The (112) surface of Ti2Rh3Cu (space group P4/mmm) was studied in an ML model of the study of adsorption in HSE06+D4 (starting from r2SCAN's structures), where its adsorption energy of H by HSE06+D4 equals -1.00 eV. Within ML-r2SCAN+rVV10 with HSE06 band edges, tetragonal CuAlS₂ (101) with a tetragonal Zr₂Si (101) overlayer (remark: this method failed a lab check) is found to have an electron barrier of 1.40 eV. TlAgZn₂S₄ (space group #121) was studied in ML-r²SCAN, where its hole mass equals 0.85 m_e. Within ML-HSE06, on the structure from r2SCAN+U, Ba₅Y₈Sr₄O₂₁ (space group #87) is found to have an electronic permittivity in HSE06 of 3.64. Within ML-r²SCAN, the (331) surface of Lu2SnRh (space group Fm-3m) is found to have a work function of 3.66 eV. Within ML-r2SCAN with hybrid band edges, amorphous Lu0.6Al0.4O1.09N0.27 on 3C-SiC (remark: a learned potential made the glass; this method failed a lab check) is found to have an electron barrier of 2.38 eV. LaRuGa₂ (space group #63) was studied in ML-r2SCAN+rVV10, where its shear modulus equals 30.5 GPa. Within ML-r2SCAN+rVV10, K4Ba6FeSn2Te11 (space group Pmm2) is found to have a mean lattice thermal conductivity with one isotope of each element at 300 K by the Boltzmann equation in r2SCAN of 0.82 W/(m K). amorphous titanium-indium-selenium-sulfur (53 at.% Ti, 9 at.% In, 28 at.% Se and 10 at.% S) was studied in ML-r2SCAN+rVV10 (remark: a learned potential made the glass), where its density equals 5.06 g/cm³. La₂LuB₃N₆ (space group #2) was studied in ML-r2SCAN+rVV10, where its hole mass equals 1.47 m_e. Within ML-r2SCAN with HSE06's shift, amorphous indium-selenium (4 at.% In and 96 at.% Se) (remark: a learned potential made the glass; this method failed a lab check) is found to have a predicted Tauc gap of 1.39 eV. hexagonal Sr₃GaN₃ (0001) with a trigonal Ag₂F (011̄1) overlayer was studied in ML-r2SCAN+rVV10 with HSE06 band edges (remark: this method failed a lab check), where its electron barrier equals 0.28 eV. Within ML-r²SCAN, Ca4As2S (space group I-42d) is found to have a bulk modulus of 47.7 GPa. amorphous Zn₂₇.₇Hf₁₀.₆Ge₄.₃O₅₇.₄ was studied in ML-r2SCAN+rVV10 (remark: a learned potential made the glass), where its Young's modulus equals 102 GPa. sodium yttrium sulfide (011̄8) (space group #166) was studied in ML-r2SCAN+rVV10, where its ionization potential equals 5.43 eV. Within ML-r²SCAN, amorphous Si₂₇.₄Ca₁₄.₁O₃₇.₄N₂₁ (remark: a learned potential made the glass) is found to have a static dielectric constant of 9.2.